Predictions of a model fitted to DFT for possibly hypothetical materials (not simulated directly)

1. monoclinic K3Al2As3 [P2_1/m], Ge at the As position (GeAs): ML-r2SCAN+rVV10 with HSE06 band edges (remark: further charges may be stable) trap level E_t − E_v (0/-1) 0.60 eV